Surrogate-model predictions

- YbIn(110) covered by HfB2(10-11): surrogate r²SCAN+rVV10 separation work 2.47 J/m²
- Pnma Ni2Ge(100) on Fd-3m Ca2Ta2O7(100): surrogate r²SCAN+rVV10 (remark: this method failed a lab check: work of separation) separation work 1.12 J/m²
- Pm-3m NbO(100) on I41/amd YPO4(110): surrogate r²SCAN+rVV10 (remark: this method failed a lab check: work of separation) separation work 1.38 J/m²
- hexagonal CdSe(0001)A covered by YGa2(0001): surrogate r²SCAN+rVV10 (remark: this method failed a lab check: work of separation) separation work 2.14 J/m²
- Fm-3m NiSi2(111) on Pm-3m Sc3InN(100): surrogate r²SCAN+rVV10 separation work 2.77 J/m²
- SrNbO3(010) covered by YB2(11-20): surrogate r²SCAN+rVV10 separation work 2.16 J/m²
- NaN3(01-12) covered by GdTaO4(001): surrogate r²SCAN+rVV10 separation work 0.82 J/m²
- SrIn2O4(001) covered by NaF(100): surrogate r²SCAN+rVV10 separation work 0.84 J/m²